CaMgCdP2 (space group No. 156); ML-r2SCAN+rVV10; vibrational free energy F_vib at T = 50 K: 37.2 meV/atom
BaSr3Hf2Zn2S10 (space group No. 36), at 300 K; ML-r2SCAN+rVV10; wavenumber below which vibrational modes carry 50% of the heat current: 37.6 cm-1
Sc2Ge (space group I4/mcm); ML-r2SCAN; 633 nm reflectance: 47.9 %
FeCo6Al (space group No. 65); ML-r2SCAN; A_U: 2.9
Pd (001) in contact with baddeleyite-structured HfO2 (−111); ML-r2SCAN+rVV10; interface spacing: 1.57 angstrom
Sn0.69W0.21Zn0.1O2.11 glass; ML-r2SCAN+rVV10 (remark: a learned potential made the glass); average cation coordination: 5.59
Co11Ge5 (space group No. 123); ML-r2SCAN; stiffness matrix element C44: 98.9 GPa
KPrS2 (space group No. 166); ML-r2SCAN+rVV10; c-axis hole mass m_h,c: 3.6 mₑ
Sc (0001) in contact with V2C (110); ML-r2SCAN+rVV10 (remark: this method failed a lab check); contact angle: 0 °
Ti2NbSi6 (space group P6222); ML-r2SCAN; stiffness matrix element C12: 70 GPa
LiVSeO (space group No. 186); ML-r2SCAN shifted to the HSE06 gap; RI at 589 nm: 3.11
Mg7Zn3Ni2AgGe2 (space group P63/mmc); ML-r2SCAN; 633 nm reflectance: 65.6 %
Rb3WH7 (space group Fmm2), (110) surface, from the bulk band edges; ML-r2SCAN; E_vac − E_CBM: 0.92 eV
ordered RhSn0.75Si0.25 (space group No. 139); ML-r2SCAN; 450 nm reflectance: 48.0 %
Fr6AlSb3 (space group No. 11); ML-r2SCAN; Debye temp. (from avg. phonon frequency): 149 K
SrAg4Sn2 (space group No. 136); ML-r2SCAN; stiffness matrix element C44: 26.1 GPa
Ca3Pb4S7 (space group No. 12); ML-r2SCAN+rVV10 shifted to the HSE06 gap; refractive-index anisotropy at 589 nm: 0.141
BiCr2CuO8 (space group No. 65); ML-r2SCAN+U; predicted SOC-corrected band gap: 0.00 eV
V3CrOs4 (space group No. 47); ML-r2SCAN; bandwidth of hyperbolic dispersion: 0.000 eV
Cs2Cu2USe4 (space group No. 12); ML-r2SCAN+rVV10; c-axis hole mass m_h,c: 4.4 mₑ
BaCuGe2O6 (space group No. 15); ML-r2SCAN shifted to the HSE06 gap; refractive-index anisotropy at 589 nm: 0.075
Ru2SrGe (space group No. 225); ML-r2SCAN; largest atomic magnetic moment: 0.65 μ_B
Th4InSeS2 (space group No. 10); ML-r2SCAN+rVV10; bandwidth of hyperbolic dispersion: 0.000 eV
TeF3Cl (space group No. 31); ML-r2SCAN+rVV10; energy separation between the two highest valence bands: 0.011 eV